Machine-learning estimates, not calculations

| Crystal | System | Theory | Binding energy with the Fermi level at the conduction band's bottom [eV] |
|---|---|---|---|
| baddeleyite-type HfO2 | nearest-neighbour pair of one Li atom in place of a host Hf atom and a single Hf vacancy | ML-estimated HSE06 | -1.6 |